Estimated by a model fitted to DFT

With ML-HSE06, we obtain for F substituting for Si with one N atom in an interstitial position as its nearest neighbour in 4H-SiC a binding energy of the 0 complex of 3.8 eV.

Calculations on the Ga_Ge-Mo_Ge pair in α-quartz GeO2 with ML-HSE06 yield a stabilization energy of the pair in Ga_Ge(-1) + Mo_Ge(+2) → Ga_Ge–Mo_Ge(+1) of 1.71 eV.

Calculations on substitutional C on the Ce site immediately neighbouring one Te atom in place of a host O atom in fluorite CeO2 with estimated HSE06 yield an association energy for C_Ce(-2) + Te_O(0) → C_Ce–Te_O(-2) of 2.5 eV.

With estimated HSE06, we obtain for the nearest-neighbour pair of a single Y atom replacing Hf and the V_Zr defect in HfZrO4 (space group Pc) (an ordered alloy) a binding energy (positive if they attract) (Y_Hf(0) + v_Zr(0) → Y_Hf–v_Zr(0)) of 0.93 eV.

With ML-HSE06, we obtain for a missing aluminum atom beside lithium replacing an aluminum atom in α-Al2O3 a fixed-charge binding energy (q = 0) of 1.45 eV.

Calculations on the Cr interstitial directly beside one Be atom in place of a host Ga atom in wurtzite GaN (space group P63mc) with ML-estimated HSE06 yield a binding energy (positive if they attract) (Be_Ga(-1) + Cr_i(+2) → Be_Ga–Cr_i(+1)) of 2.16 eV.

Calculations on a complex of tin on the germanium site and an yttrium atom occupying a silicon site in SiGe, ordered as zinc blende (the real alloy is random) with estimated HSE06 yield a binding energy (attraction positive) for Sn_Ge(0) + Y_Si(0) → Sn_Ge–Y_Si(0) of 0.19 eV.

With surrogate HSE06, we obtain for Zn occupying one Ga site adjacent to Ge substituting for Ga in β-Ga2O3 a stabilization energy of the pair in Ge_Ga(+1) + Zn_Ga(+1) → Ge_Ga–Zn_Ga(+2) of -0.19 eV.

With ML-HSE06, we obtain for the Mn_Hf-Co_i pair in monoclinic HfO2 an association energy for Mn_Hf(-1) + Co_i(+2) → Mn_Hf–Co_i(+1) of 1.35 eV.

With ML-estimated HSE06, we obtain for a nearest-neighbor pair of a missing silicon atom and tin substituting for hafnium in HfSiO4 (space group I41/amd) a binding energy of the neutral pair of 0.36 eV.

Calculations on a complex of Pd at a Si site and Pt at a Si site in diamond cubic Si (space group Fd-3m) with surrogate HSE06 yield a binding energy (positive if they attract) (Pd_Si(-1) + Pt_Si(-1) → Pd_Si–Pt_Si(-2)) of 1.02 eV.

With ML-HSE06, we obtain for the 1NN complex of the Te-on-O substitution with the In-on-Si substitution in zircon (ZrSiO4) a binding energy for In_Si(-1) + Te_O(+2) → In_Si–Te_O(+1) of 1.62 eV.

With ML-estimated HSE06, we obtain for Be on Zr's site next to O on Zr's site in monoclinic ZrO2 (space group P21/c) a binding energy of the complex formed via Be_Zr(-2) + O_Zr(-2) → Be_Zr–O_Zr(-4) of 0.2 eV.

With estimated HSE06, we obtain for one Ga atom in place of a host Si atom and Cu on the Si sublattice on neighbouring sites in α-quartz SiO2 a binding energy when E_F lies at mid-gap of -0.67 eV.

With ML-HSE06, we obtain for the nearest-neighbour configuration of the Ta_Zn substitutional defect and the Re_In substitutional defect in crystalline InGaZnO4, with Ga and Zn ordered in rows a binding energy (positive if they attract) (Re_In(+1) + Ta_Zn(+1) → Re_In–Ta_Zn(+2)) of 0.15 eV.

Calculations on sulfur on the oxygen site next to a hydrogen atom at an interstitial site in rhombohedral LaAlO3 with surrogate HSE06 yield a complex binding energy for total charge +5 of -0.23 eV.

Calculations on the first-neighbour pair formed by O on the Be sublattice and Ba at a site normally held by Be in wurtzite BeO (space group P63mc) with estimated HSE06 yield a complex binding energy, Ba_Be(0) + O_Be(+2) → Ba_Be–O_Be(+2) of 1.98 eV.

Calculations on the 1NN complex of one Sn atom in place of a host Ge atom with one F atom in an interstitial position in germanium with ML-HSE06 yield a binding energy for all-neutral constituents of -0.01 eV.

With ML-HSE06, we obtain for a complex of substitutional As on the P sublattice and a Mg_In substitution in zinc-blende InP a binding energy (positive if they attract) (between neutral defects) of 0.18 eV.

Calculations on the Cl_O-O_Mg complex in rock-salt MgO with ML-predicted HSE06 yield a binding energy (positive if they attract) (Cl_O(+1) + O_Mg(-3) → Cl_O–O_Mg(-2)) of 3.17 eV.

With ML-HSE06, we obtain for K on In's site next to interstitial C in bixbyite In2O3 (space group Ia-3) a binding energy at E_F = the conduction band's bottom of 1.99 eV.

With surrogate HSE06, we obtain for Sc on Si's site next to Sn on Si's site in beta-Si3N4 a neutral-state association energy of 0.05 eV.

With ML-predicted HSE06, we obtain for interstitial C next to interstitial Na in zinc-blende GaP a Fermi-level-dependent binding energy at the conduction band's bottom of 1.43 eV.

Calculations on the first-neighbour pair formed by the Be-on-Mo substitution and a single Co interstitial in bulk 2H-MoS2 with surrogate HSE06 yield a binding energy (positive if they attract) (between neutral defects) of 2.03 eV.

With surrogate HSE06, we obtain for a complex of a Cl_N substitution and substitutional Sc on the Al sublattice in wurtzite AlN a binding energy (positive if they attract) (between neutral defects) of 0.51 eV.

Calculations on vanadium at an interstitial site complexed with strontium incorporated on the tungsten sublattice in 2H-tungsten diselenide with surrogate HSE06 yield a binding energy (positive if they attract) (between neutral defects) of 2.78 eV.

With surrogate HSE06, we obtain for W occupying one Sn site with Mg substituting for Sn as its nearest neighbour in rutile SnO2 a stabilization energy of the pair in Mg_Sn(-2) + W_Sn(+2) → Mg_Sn–W_Sn(0) of 2.2 eV.

Calculations on a nearest-neighbor pair of an extra, interstitial Na atom and a Be_C substitution in diamond (C) with surrogate HSE06 yield a binding energy with the Fermi level at mid-gap of 3.11 eV.

Calculations on a complex of the F-on-O substitution and Ta substituting for La at nearest-neighbour separation in hexagonal La2O3 with ML-predicted HSE06 yield a neutral-state association energy of 0.35 eV.